{"formula": "Mg₃Bi₂O₆", "sg": "Cm", "case": "(100)-oriented surface", "xc": "ML-r²SCAN+rVV10", "surface energy γ [J/m²]": 0.73}
{"formula": "Cu₂HgTiS₄", "sg": "P4̄2m", "xc": "ML-DFT (r2SCAN)", "average electron effective mass [m₀]": 1.05}
{"formula": "Y(0001) on SnO(001) (litharge type)", "xc": "ML-r²SCAN+rVV10", "remark": "this method failed a lab check", "work of separation (WoS) [J/m²]": 1.19}
{"formula": "CuThNTe", "sg": "P4/nmm", "xc": "ML-DFT (r2SCAN)", "remark": "without LO-TO splitting", "highest Γ-point phonon frequency [cm^-1]": 528}
{"formula": "Ba in Ta at 400 K", "xc": "ML-DFT (r2SCAN)", "free energy of solute segregation to grain boundaries [eV]": -1.71}
{"formula": "RbNi2P2", "sg": "I4/mmm", "case": "(103) surface", "xc": "ML-DFT (r2SCAN)", "vacuum work function [eV]": 3.50}
{"formula": "film of TiGa₃(101) on BaSnF₆(101̄0)", "xc": "ML-r²SCAN+rVV10", "remark": "this method failed a lab check", "work of interfacial separation [J/m²]": 0.89}
{"formula": "RbCuHfTe₃", "sg": "P2₁/m", "xc": "ML-r²SCAN+rVV10", "effective hole mass [m₀]": 0.49}
{"formula": "CaCdSn₂O₆", "sg": "Pmc2₁", "case": "(010)-oriented surface", "xc": "ML-DFT (r2SCAN)", "surface energy γ [J/m²]": 1.41}
{"formula": "CdSe(0001) covered by MoN", "xc": "ML-r²SCAN with HSE06 band edges", "remark": "this method failed a lab check", "Schottky barrier Φ_n [eV]": -0.16}
{"formula": "PtIn2 on β-Ga2O3(100)", "xc": "ML-DFT (r2SCAN)", "interfacial energy [J/m²]": 1.24}
{"formula": "amorphous silicon aluminum zirconium oxynitride (Si₀.₅₂Al₀.₃₁Zr₀.₁₇O₁.₃₁₉N₀.₃₅₁)", "xc": "ML-r²SCAN+rVV10", "remark": "a learned potential made the glass", "volumetric mass density [g cm⁻³]": 3.23}